Estimates for ideal, clean interfaces

Formula & Method & Remark & Result \\
\hline
P6$_3$/mmc Ru$_2$B$_3$(10$\bar{1}$1) on Fm$\bar{3}$m Rh(100) & ML-estimated r2SCAN+rVV10 & - & interface separation energy 5.22 J/m^2 \\
Fd$\bar{3}$m YIr$_2$(100) on I$\bar{4}$ Cu$_2$ZnSnS$_4$(001) & ML-estimated r2SCAN+rVV10 & this method failed a lab check: work of separation & interface separation energy 3.01 J/m^2 \\
P63/mmc Mg(10-11) on R-3m CuFeO2(01-12) & ML-estimated r2SCAN+rVV10 & this method failed a lab check: work of separation & interface separation energy 1.45 J/m^2 \\
Fm$\bar{3}$m PbSe(100) on Imma BaPbO$_3$(001) & ML-estimated r2SCAN+rVV10 & - & interface separation energy 0.96 J/m^2 \\
P$\bar{6}$m2 NbN(10$\bar{1}$0) on I$\bar{4}$ InPS$_4$(100) & ML-estimated r2SCAN+rVV10 & this method failed a lab check: work of separation & interface separation energy 0.27 J/m^2 \\
P2$_1$/c Pt$_5$Se$_4$(001) on I4$_1$/amd WB(001) & ML-estimated r2SCAN+rVV10 & - & interface separation energy 1.95 J/m^2 \\
P6/mmm YCu$_5$(0001) on Fd$\bar{3}$m Ti$_2$C(100) & ML-estimated r2SCAN+rVV10 & - & interface separation energy 2.89 J/m^2 \\
Fdd2 Ba$_3$P$_4$(110) on Pna2$_1$ ZnCl$_2$(010) & ML-estimated r2SCAN+rVV10 & - & interface separation energy 1.08 J/m^2 \\
P6$_3$/mmc V$_2$AlC(0001) on Pm$\bar{3}$m K$_3$OI(110) & ML-estimated r2SCAN+rVV10 & this method failed a lab check: work of separation & interface separation energy 0.51 J/m^2 \\
P4mm BaTiO3(210) on Fd-3m Ge(110) & ML-estimated r2SCAN+rVV10 & - & interface separation energy 0.92 J/m^2 \\
Cmcm ZrSi(111) on R-3m MgAl2Se4(0001) & ML-estimated r2SCAN+rVV10 & this method failed a lab check: work of separation & interface separation energy 0.42 J/m^2 \\
Fm-3m Th(100) on Pca21 HfO2(110) & ML-estimated r2SCAN+rVV10 & this method failed a lab check: work of separation & interface separation energy 2.01 J/m^2 \\
Pn$\bar{3}$m Ag$_2$O(110) on R$\bar{3}$m AgInO$_2$(01$\bar{1}$2) & ML-estimated r2SCAN+rVV10 & - & interface separation energy 1.34 J/m^2 \\
Fd$\bar{3}$m YPt$_2$(111) on Pm$\bar{3}$m SrHg(111) & ML-estimated r2SCAN+rVV10 & - & interface separation energy 2.43 J/m^2 \\
Pm-3m Ti3AlN(110) on P21/c Ba3As14(010) & ML-estimated r2SCAN+rVV10 & this method failed a lab check: work of separation & interface separation energy 3.16 J/m^2 \\
P4/mmm MnGa(001) on I$\bar{4}$2d CuGaSe$_2$(103) & ML-estimated r2SCAN+rVV10 & this method failed a lab check: work of separation & interface separation energy 2.3 J/m^2 \\
Ccce AuSn4(110) on P6/mmm MgB2(10-11) & ML-estimated r2SCAN+rVV10 & - & interface separation energy 1.46 J/m^2 \\
Pnma TiSi(001) on P6/mmm YGa2(11-20) & ML-estimated r2SCAN+rVV10 & - & interface separation energy 2.22 J/m^2 \\
IrSi(011) (MnP structure) covered by Ga(010) & ML-estimated r2SCAN+rVV10 & this method has passed no lab check, and failed one on pairs that react & work of interfacial separation per unit area 2.42 J/m^2 \\
P6$_3$/mmc C(0001) on Im$\bar{3}$m Na(100) & ML-estimated r2SCAN+rVV10 & - & interface separation energy 0.48 J/m^2 \\
OsB$_2$(110) (ruthenium diboride structure) covered by Mg(0001) & ML-estimated r2SCAN+rVV10 & this method has passed no lab check, and failed one on pairs that react & work of interfacial separation per unit area 2.48 J/m^2 \\
Fm-3m TiC(100) on R-3m Bi2Te2Se(0001) & ML-estimated r2SCAN+rVV10 & this method failed a lab check: work of separation & interface separation energy 0.42 J/m^2 \\
Fm-3m Ni(100) on Pnma Ca2Sn(100) & ML-estimated r2SCAN+rVV10 & this method failed a lab check: work of separation & interface separation energy 2.01 J/m^2 \\
Pm$\bar{3}$m ScPt(110) on P$\bar{3}$m1 Tm$_2$O$_2$S(0001) & ML-estimated r2SCAN+rVV10 & this method failed a lab check: work of separation & interface separation energy 2.06 J/m^2 \\